Approximate values: calculated results with some random noise added.

With exchange and correlation described by approximate r2SCAN, the relative energy of the most stable configuration found at 2.95 Å separation (q = -2, closest pair set to zero) for Be on C's site next to Ge on C's site in C (Fd-3m) is -1.7 eV.
Applied to N on O's site next to Ti on In's site in bixbyite In2O3 (Ia-3), approximate r2SCAN gives the relative energy of the most stable configuration found at 4.31 Å separation (q = 0, closest pair set to zero) as about 0.23 eV.
The predicted relative energy of the most stable configuration found at 4.91 Å separation (q = -2, closest pair set to zero) for Te_{As}-V_{In} in CuAu-I ordered In0.5Ga0.5As (an ordered alloy), using approximate r2SCAN, is about 0.55 eV.
The relative energy of the most stable configuration found at 3.49 Å separation (q = +3, closest pair set to zero) for Nb_{Ti}-V_{O} in rutile TiO2 (remark: sensitive to the host's soft mode; Nb_Ti–v_O(+3) may not be converged), according to approximate r2SCAN, is -0.37 eV.
The entry for V_{Ge}-V_{O} in rutile GeO2 (P42/mnm) (remark: v_Ge–v_O can rearrange into a lower defect) records the approximate r2SCAN relative energy of the most stable configuration found at 4.33 Å separation (q = -2, closest pair set to zero) as about 1.33 eV.
Density functional theory with approximate r2SCAN puts the relative energy of the most stable configuration found at 4.4 Å separation (q = -2, closest pair set to zero) for Ga_{Zr}-N_{O} in monoclinic ZrO2 at -0.03 eV.
With the approximate r2SCAN functional, the relative energy of the most stable configuration found at 4.27 Å separation (q = +3, closest pair set to zero) for Nb_{Ti}-V_{O} in anatase (TiO2) works out to -0.7 eV.
Property: relative energy of the most stable configuration found at 4.41 Å separation (q = 0, closest pair set to zero); system: Al_{Ge}-F_{O} in tetragonal GeO2; approximate r2SCAN value: 0.28 eV.
Next is Mg_{In}-V_{O} in bixbyite In2O3, where approximate r2SCAN puts the relative energy of the most stable configuration found at 4.03 Å separation (q = +1, closest pair set to zero) at about 0.36 eV.
For B_{Al}-Y_{Al} in AlN, the relative energy of the most stable configuration found at 4.37 Å separation (q = 0, closest pair set to zero) expected from approximate r2SCAN is 0.3 eV.
